ML estimates for known or invented materials

crystal; symmetry; case; functional; remark; result
P-3m1 Ni2In3(01-11) on P63/mmc Tc(10-11); -; -; ML-r2SCAN+rVV10; this method failed a lab check; work of interfacial separation 3.3 J m-2
β-Al0.25In0.25Ga1.5O3/β-AlIn0.25Ga0.75O3 on β-AlGaO3(010); -; -; an ML model of a dielectric-dependent hybrid + spin-orbit coupling; this method failed a lab check; CBM of β-AlIn0.25Ga0.75O3 relative to β-Al0.25In0.25Ga1.5O3 0.7 eV
P7H16Cl2O4; P21; -; ML-r2SCAN+rVV10; -; effective mass of holes 9 m₀
Pu4Ce2Cs3Fr3S12; C2/m; (20-1) face; ML-r2SCAN+rVV10; -; γ_surf 0.4 J m-2